Machine-learning estimates, not calculations

ZnS, Pt in interstitial configuration in charge state +2, zinc-blende | estimated r2SCAN | hopping barrier for long-range diffusion: 1.02 eV
YF3 (space group Pnma), Pd atom at an interstitial site in charge state +1, orthorhombic | ML-predicted HSE06 | migration barrier: 1.26 eV
orthorhombic Si2N2O, S_i(+2) | estimated r2SCAN | migration enthalpy: 1.01 eV
ZrN, Mg on N moving with a neighbouring V_N, rock-salt | ML-estimated r2SCAN | migration barrier: 3.78 eV
zinc-blende BAs, La_B bound to a nearest-neighbour B vacancy carrying total charge -3 | surrogate HSE06 | kinetic barrier to long-range diffusion: 4.06 eV
Ge (space group Fd-3m), Sb migration by the vacancy mechanism, diamond-cubic, on Ge's site, paired with a vacancy of Ge, charge +1 | ML-estimated r2SCAN | migration barrier: 1 eV
silicon, Co on interstitial sites [+2] | estimated HSE06 | diffusion barrier: 0.65 eV
Y2O3 (space group Ia-3), Cu_Y + V_Y complex in the -4 charge state, bixbyite | estimated r2SCAN | energy barrier for diffusion (excluding formation): 2.28 eV
WSe2 (space group P63/mmc), Lu interstitial in the +1 charge state, bulk 2H | surrogate r2SCAN | energy barrier for diffusion (excluding formation): 1.79 eV
WC-type TaN, Al_N–V_N complex | ML-predicted r2SCAN | hopping barrier for long-range diffusion: 4.85 eV
GeO2 (space group P42/mnm), interstitial N atoms carrying total charge 0, rutile | surrogate HSE06 | migration barrier: 1.39 eV
Pt, vacancy-assisted O on Pt sites (with V_Pt), fcc | surrogate r2SCAN | migration barrier: 0.64 eV